Learned estimates of DFT results for known or invented materials (not simulated directly)

With ML-DFT-HSE06, we obtain for amorphous silicon yttrium lanthanum oxide (Y/(Si+Y+La) = 0.3, La/(Si+Y+La) = 0.1) (remark: a learned potential made the glass) an estimated bandgap with tail states of 5.81 eV.

With ML-r2SCAN+D3, we obtain for amorphous Ge15As8Se54Te23 (remark: a learned potential made the glass) an estimated electronic gap not counting tail states of 1.44 eV.

With ML-DFT-HSE06, we obtain for amorphous Ga34Ge13Se30Te23 (remark: a learned potential made the glass) an estimated electronic gap not counting tail states of 1.97 eV.

With ML-r2SCAN+D3, we obtain for a-Ga–Ge–As–S (3 at.% Ga, 80 at.% Ge, 4 at.% As and 13 at.% S) (remark: a learned potential made the glass) an estimated electronic gap not counting tail states of 1.30 eV.

With ML-DFT-HSE06, we obtain for a-AlSiTiON (19.8 at.% Al, 18.1 at.% Si, 2.4 at.% Ti, 37.6 at.% O and 22.1 at.% N) (remark: a learned potential made the glass) an estimated bandgap with tail states of 3.39 eV.

Calculations on amorphous silicon magnesium oxide (Mg/(Si+Mg) = 0.48) with ML-DFT-r2SCAN (remark: a learned potential made the glass) yield an estimated bandgap with tail states of 4.27 eV.

Calculations on amorphous aluminum silicon yttrium oxide (Si/(Al+Si+Y) = 0.34, Y/(Al+Si+Y) = 0.28) with ML-DFT-r2SCAN (remark: a learned potential made the glass) yield an estimated bandgap with tail states of 4.53 eV.

Calculations on a-SiLaON (26.8 at.% Si, 10.4 at.% La, 50.3 at.% O and 12.6 at.% N) with ML-DFT-HSE06 (remark: a learned potential made the glass) yield an estimated bandgap with tail states of 4.66 eV.